Estimates for ideal, clean interfaces

* film of CoSi₂(111) (Fm-3m) on ThTe(110) (Pm-3m): estimated r2SCAN+rVV10 interfacial work of separation 2.19 J m-2
* film of NbAs(103) (I4₁md) on Ta₂O₅(110) (C2/c): estimated r2SCAN+rVV10 (remark: this method failed a lab check: work of separation) interfacial work of separation 0.76 J m-2
* film of Pb(100) (Fm-3m) on Dy₂O₂Te(102) (I4/mmm): estimated r2SCAN+rVV10 (remark: this method failed a lab check: work of separation) interfacial work of separation 0.57 J m-2
* Cmce Ga(001) on R-3m KYS2(10-14): estimated r2SCAN+rVV10 (remark: this method failed a lab check: work of separation) interfacial work of separation 0.58 J m-2
* film of Os(10-11) (P6₃/mmc) on ScGe(001) (Cmcm): estimated r2SCAN+rVV10 interfacial work of separation 4.03 J m-2
* film of Zr₅Al₃C(10-10) (P6₃/mcm) on KH(110) (Fm-3m): estimated r2SCAN+rVV10 (remark: this method failed a lab check: work of separation) interfacial work of separation 0.98 J m-2
* film of PtSn(10-10) (P6₃/mmc) on SrNb₄O₆(001) (P4/mmm): estimated r2SCAN+rVV10 interfacial work of separation 1.38 J m-2
* film of YH₂(110) (Fm-3m) on CdZnTe₂(100) (P-4m2) [zincblende (110)]: estimated r2SCAN+rVV10 (remark: this method failed a lab check: work of separation) interfacial work of separation 1 J m-2
* film of TiW(100) (Fd-3m) [bcc (100)] on KZnF₃(100) (Pm-3m): estimated r2SCAN+rVV10 (remark: this method failed a lab check: work of separation) interfacial work of separation 1.78 J m-2
* film of AgAlSe₂(101) (I-42d) on Sb₂Se₃(100) (Pnma): estimated r2SCAN+rVV10 interfacial work of separation 0.25 J m-2
* film of CaO₂(001) (I4/mmm) on SrZnO₂(101) (Pnma): estimated r2SCAN+rVV10 interfacial work of separation 0.95 J m-2
* V(110)–Nb₂O₅(111) interface: estimated r2SCAN+rVV10 (remark: this method failed a lab check: a work of adhesion's change between two substrates) interfacial work of separation 3.29 J m-2
* film of Tc(10-10) (P6₃/mmc) on Ba₂CaWO₆(110) (I4/m): estimated r2SCAN+rVV10 (remark: this method failed a lab check: work of separation) interfacial work of separation 1.91 J m-2
* Re(0001)–quartz-type SiO₂(0001) interface: estimated r2SCAN+rVV10 (remark: this method failed a lab check: a work of adhesion's change between two substrates) interfacial work of separation 0.35 J m-2
* film of ErMg(110) (Pm-3m) on C(111) (Fd-3m): estimated r2SCAN+rVV10 (remark: this method failed a lab check: work of separation) interfacial work of separation 4.16 J m-2
* Pd(001)–VSi-ended V₃Si(001) interface: estimated r2SCAN+rVV10 (remark: this method has passed no lab check, and failed one on pairs that react) interfacial work of separation 4.64 J m-2
* film of VB₂(10-11) (P6/mmm) on Ru(0001) (P6₃/mmc): estimated r2SCAN+rVV10 interfacial work of separation 4.36 J m-2
* Im-3m V(110) on P63/mmc Hf(0001): estimated r2SCAN+rVV10 interfacial work of separation 4.36 J m-2
* film of PrOCl(001) (P4/nmm) on BP(100) (F-43m): estimated r2SCAN+rVV10 interfacial work of separation 0.27 J m-2
* film of WTe₂(001) (Pmn2₁) on Cd(10-11) (P6₃/mmc): estimated r2SCAN+rVV10 interfacial work of separation 0.73 J m-2
* film of Mg₄Ta₂O₉(0001) (P-3c1) on GaSb(111)B (F-43m): estimated r2SCAN+rVV10 interfacial work of separation 1.01 J m-2
* film of AlInAs₂(100) (P-4m2) [zincblende (110)] on ZnSe(100) (F-43m): estimated r2SCAN+rVV10 interfacial work of separation 0.7 J m-2
* film of FeB(110) (Pnma) on SrN₆(011) (Fddd): estimated r2SCAN+rVV10 (remark: this method failed a lab check: work of separation) interfacial work of separation 0.65 J m-2
* film of BaMoO₃(100) (Pm-3m) on Sr₃As₄(110) (Fdd2): estimated r2SCAN+rVV10 (remark: this method failed a lab check: work of separation) interfacial work of separation 1.44 J m-2